According to ML-r2SCAN+rVV10 with HSE06 band edges, tetragonal SnO₂ (100)/cubic RuSi (100) has a valence offset (film less substrate) of -3.0 eV.

According to ML-r2SCAN, Mo₂Cu₂GePd (space group P4mm, tetragonal) has a bulk modulus of 201 GPa.

According to ML-r2SCAN, Ba₃YRhO₆ (space group R3̄c, rhombohedral) has a mean linear thermal expansion at 300 K of 11 ppm/K.

According to ML-r2SCAN+rVV10, amorphous Sn-B-O (cation ratio Sn:B = 67:33) (remark: a learned potential made the glass) has a density of 5.4 g/cm³.

At the ML-HSE06 level, a (031)-oriented BeB₂C₂ surface (space group Pnnm, orthorhombic) (from the bulk band edges) shows an ionization energy of 5.4 eV.

At the ML-r2SCAN level, Mg₁₅Zr₆Sn₆N₂₆ (space group C2/c, monoclinic) shows a mean lattice thermal conductivity with one isotope of each element at 300 K by the Boltzmann equation in r2SCAN of 7 W/(m K).

At the ML-r2SCAN level, Fe4AlGeO8 (space group R3) (temperature: 300) shows a mean lattice thermal conductivity with one isotope of each element at 300 K by the Boltzmann equation in r2SCAN of 9 W/(m K).

At the ML-r2SCAN level, GaN (101̄0) with a TiCu₂Al overlayer shows an interface energy of 0.8 J/m².

At the ML-PBEsol level, VFe₂C₄ (space group Immm, orthorhombic) shows a bulk modulus of 312 GPa.

At the ML-r2SCAN level, Ti2PtO6 (space group Pbcn) shows a bulk modulus of 224 GPa.

According to ML-r2SCAN, Pr₂CoC₂ (space group I4/mmm, tetragonal) has a bulk modulus of 100 GPa.

According to ML-BEEF-vdW, on RPBE's structures, the (130) surface plane of PtO(PO₄) (space group C2/c, monoclinic) has an adsorption energy of CO by BEEF-vdW of -1.4 eV.

According to ML-r2SCAN, Ca₇MgNi₁₆Sb₉ (space group P6₃/mcm, hexagonal) has a formation energy of -0.5 eV/atom.

According to ML-r2SCAN+rVV10, TaSe₂Br₂ in bilayer form (remark: this method failed a lab check) has a work of separation of 0.23 J/m².

According to ML-r2SCAN and r2SCAN+rVV10, Zr3Ni4As4 (space group I-42m) has a static dielectric constant of 22.

According to ML-r2SCAN+rVV10, LiInAlSbN₄ (space group Pc, monoclinic) has a hole mass of 1.7 m_e.